Estimated by a model fitted to DFT

crystal; space group; system; functional; remark; result
monoclinic HfO2; P21/c; Zr at a Hf site beside a Nb_Hf substitution; surrogate HSE06; shallow levels aren't counted; transition level above valence band (0/-1) 4.5 eV
B1 MgO; -; first-neighbour pair formed by the Na_Mg substitutional defect and Be on the Mg sublattice; ML-predicted HSE06; shallow levels aren't counted; 0/-1 ionization level above the VBM 0.97 eV
β-Ga2O3; C2/m; interstitial O atom as a nearest neighbour of the Mo-on-Ga substitution; ML-predicted HSE06; shallow levels aren't counted; E(0/-1) − E_VBM 3.08 eV
wurtzite GaN; P63mc; nearest-neighbor pair of substitutional Y on the Ga sublattice and Te substituting for N; ML-estimated HSE06; shallow levels aren't counted; (+2/+1) level measured from the valence band maximum 0.37 eV
rhombohedral LaAlO3; R-3c; Ta on La's site next to interstitial H; ML-HSE06; shallow levels aren't counted; ε(+3/+1) − E_V 3.72 eV
wurtzite AlN; -; nearest-neighbor pair of an extra, interstitial Fe atom and P on the Al site; surrogate HSE06; shallow levels aren't counted; (+4/+3) level measured from the valence band maximum 0.36 eV
HfZrO4; Pc; S_O-V_O complex, an ordered alloy; surrogate HSE06; shallow levels aren't counted; ε(+8/+6) − E_V 0.8 eV
rutile GeO2; -; Be_Ge-Hf_Ge pair; ML-HSE06; shallow levels aren't counted; transition level for -1/-2 relative to the VBM 1.38 eV
C-type Sc2O3; -; Al in place of one Sc atom paired with Se replacing an O atom; ML-predicted HSE06; shallow levels aren't counted; ε(+2/0) referenced to the valence band edge 1.77 eV
α-Al2O3; -; Ti-on-Al substitution as a nearest neighbour of one Mn atom in an interstitial position; ML-estimated HSE06; shallow levels aren't counted; E(+3/+2) − E_VBM 2.63 eV
β-Si3N4; -; Ca_Si substitutional defect next to one Mn atom in an interstitial position; ML-estimated HSE06; shallow levels aren't counted; ε(+2/+1) referenced to the valence band edge 0.69 eV
HfSiO4; I41/amd; interstitial potassium beside titanium on the silicon site; ML-HSE06; shallow levels aren't counted; -2/-3 thermodynamic level (from VBM) 6.99 eV
monoclinic ZrO2; -; Li on Zr's site next to interstitial Fe; estimated HSE06; shallow levels aren't counted; transition level for -1/-2 relative to the VBM 3.2 eV
cubic BN; -; Ca_B-V_B pair; ML-estimated HSE06; shallow levels aren't counted; transition level above valence band (+1/0) 0.9 eV
germanium; -; P on the Ge site next to interstitial Cr; estimated HSE06; shallow levels aren't counted; ε(+2/+1) referenced to the valence band edge 0.26 eV
anatase (TiO2); -; P_Ti substitution paired with Ti replacing an O atom; ML-HSE06; shallow levels aren't counted; transition level above valence band (+3/+1) 3.14 eV
cubic BAs; F-43m; nearest-neighbor pair of substitutional Cu on the B sublattice and C on the As site; ML-estimated HSE06; shallow levels aren't counted; +1/0 ionization level above the VBM 0.04 eV
silicon; -; nearest-neighbor pair of an extra, interstitial Cl atom and a Pd atom occupying a Si site; ML-HSE06; shallow levels aren't counted; transition level for +1/0 relative to the VBM 0.58 eV
4H-SiC; P63mc; nearest-neighbor pair of Pt replacing a Si atom and Hf replacing a Si atom; estimated HSE06; shallow levels aren't counted; transition level above valence band (0/-1) 1.42 eV
ZnTe; F-43m; F_i interstitial next to an extra, interstitial iron atom; ML-estimated HSE06; shallow levels aren't counted; 0/-1 level relative to the VBM 1.27 eV
bulk 2H-MoS2; -; Li on Mo's site next to interstitial Li; ML-HSE06; shallow levels aren't counted; energy of the -1/-2 transition above the valence band top 0.49 eV
α-quartz SiO2; -; Nb replacing a Si atom beside Mg replacing a Si atom; ML-predicted HSE06; shallow levels aren't counted; energy of the +1/0 transition above the valence band top 1.98 eV
zinc-blende SiGe; F-43m; B occupying one Ge site in the first coordination shell of Be at an interstitial site, an ordered alloy; ML-predicted HSE06; shallow levels aren't counted; +1/-1 charge-state transition energy above the VBM 0.65 eV
zinc-blende ZnSe; -; nearest-neighbor pair of a vacancy on the zinc site and substitutional manganese on the zinc sublattice; estimated HSE06; shallow levels aren't counted; -1/-2 ionization level above the VBM 1.06 eV
bixbyite Y2O3; -; Cu atom occupying an Y site next to a vacant O site; estimated HSE06; shallow levels aren't counted; (+2/+1) level measured from the valence band maximum 0.98 eV
bixbyite In2O3; -; complex of substitutional Be on the In sublattice and a Cl_i interstitial; ML-HSE06; shallow levels aren't counted; position of the +1/0 level above the VBM 0.83 eV
ceria (CeO2); Fm-3m; first-neighbour pair formed by Be at a site normally held by Ce and F occupying one O site; ML-HSE06; shallow levels aren't counted; ε(+2/+1) above the valence band maximum 0.72 eV
InGaZnO4; P2/m; complex of interstitial F and one P atom in place of a host O atom at nearest-neighbour separation, an ordered alloy; estimated HSE06; shallow levels aren't counted; position of the +5/+4 level above the VBM 0.32 eV
tetragonal SrTiO3; -; Sn substituting for Ti and Na at a site normally held by Ti side by side; ML-predicted HSE06; shallow levels aren't counted; ε(-1/-3) − E_V 1.12 eV
ZrSiO4; I41/amd; one Na atom in an interstitial position and a single Ta atom replacing Si on neighbouring sites; estimated HSE06; shallow levels aren't counted; 0/-2 thermodynamic level (from VBM) 5.85 eV
wurtzite ZnO; P63mc; first-neighbour pair formed by C occupying one O site and the N interstitial; ML-estimated HSE06; shallow levels aren't counted; energy of the 0/-1 transition above the valence band top 2.37 eV
A-La2O3; -; Li at a La site next to a vacant La site; ML-predicted HSE06; shallow levels aren't counted; thermodynamic charge transition level (-3/-5) from the valence band 2.02 eV